Machine-learning estimates, not calculations

Compound & Space group & System & Theory & Remark & Result \\
\hline
beta-Si3N4 & - & C_Si-Be_i complex & surrogate HSE06 & - & binding energy (positive if they attract) (C_Si(0) + Be_i(0) → C_Si–Be_i(0)) 3.46 eV \\
zinc-blende GaSb & - & Na on Ga's site next to Si on Sb's site & ML-HSE06 & - & binding energy, neutral complex from neutral partners 0.4 eV \\
monoclinic HfO2 & - & interstitial Pd atom carrying total charge +2 & estimated HSE06 & - & kinetic barrier to long-range diffusion 3.71 eV \\
θ-Al2O3 & C2/m & P-on-O substitution as a nearest neighbour of N substituting for O & ML-predicted HSE06 & shallow levels aren't counted & transition level above valence band (+4/+3) 0.6 eV \\
HfSiO4 & I41/amd & complex of phosphorus substituting for silicon and strontium substituting for silicon & ML-predicted HSE06 & - & binding energy (positive if they attract) (P_Si(+1) + Sr_Si(-2) → P_Si–Sr_Si(-1)) 0.82 eV \\
α-GaN & - & extra Ga atom between lattice sites in the first coordination shell of one Cl atom in an interstitial position & ML-HSE06 & shallow levels aren't counted & +4/+3 charge-state transition energy above the VBM 0.9 eV \\
rutile GeO2 & - & interstitial Co atom directly beside a single P atom replacing Ge & estimated HSE06 & shallow levels aren't counted & +1/0 transition level relative to the CBM (downward) 0.72 eV \\
C & Fd-3m & silver migration by the interstitial mechanism, diamond-cubic, charge +1 & ML-predicted HSE06 & - & rate-limiting migration barrier 2.52 eV \\